Properties predicted by machine learning for possibly hypothetical materials (not calculations).

amorphous SiO2/HfO2 with a mixed-oxide dipole layer (50% Al, 50% Mg, 10.9×10¹⁴ cations/cm²) was studied in ML-r2SCAN (remark: a learned potential made the glass; this method failed a lab check; the HfO2 is largely crystalline), where its ΔVt equals -0.129 V.